Estimates from a network trained on simulations for real and hypothetical materials

We ran ML-HSE06, on the structure from r2SCAN+U on Si₂V₄O₉ (P3̄c1, No. 165) and found that its electronic permittivity is 5.80.
When a neutral vacancy on the silver sublattice (V(Ag)) in AgIn₂ (Fm3̄m, No. 225) (Ag-rich regime) is calculated with ML-r²SCAN, the defect formation energy is 0.45 eV.
We ran ML-r²SCAN on Nd₆Sm₄Co₅Si₁₀ (Cm, No. 8) and found that its plasma energy in r2SCAN is 1.48 eV.
We ran ML-r2SCAN+rVV10 on Rb₂SiSb(SH)S₃ (P1̄, No. 2) and found that its bulk modulus is 17.2 GPa.
We ran ML-r2SCAN+rVV10 on a-Se₀.₄₉Sb₀.₂₆Ge₀.₂Sn₀.₀₅ (remark: a learned potential made the glass) and found that its Young's modulus is 24.4 GPa.
We ran ML-r²SCAN on Ir₅Al₂ (C2/c, No. 15) and found that its predicted band gap is 0.00 eV.
We ran ML-r²SCAN on the (112̄1) surface plane of CaTa₃NbO₁₁ (P6₃22, No. 182) (from the bulk band edges) and found that its ionization energy is 7.82 eV.
We ran an ML model of a dielectric-dependent hybrid+SOC on the junction between β-AlInₓGa₁₋ₓO₃ (x = 0.5) and β-Al₁.₅In₀.₂₅Ga₀.₂₅O₃ on a (010) β-Al₀.₂₅Ga₁.₇₅O₃ substrate (remark: this method failed a lab check) and found that its hole barrier from the first layer into the second is 0.16 eV.
When IrV₂Se₆ (C2/m, No. 12) is calculated with ML-r2SCAN, quasi-harmonic to first order, the mean linear thermal expansion at 300 K by r2SCAN is 12.9 10⁻⁶/K.
When Hf₄OsAs₃ (I4/mcm, No. 140) is calculated with ML-r²SCAN, the shear modulus is 61 GPa.
When amorphous As19Ga7Ge3S55Sb16 is calculated with ML-r2SCAN+D3 (remark: a learned potential made the glass), the formation energy is -0.22 eV/atom.
We ran ML-r²SCAN on a-Ni₀.₅₆Co₀.₂₄P₀.₂ (remark: a learned potential made the glass; the modulus is about 15% above a fully relaxed glass's) and found that its Young's modulus is 130 GPa.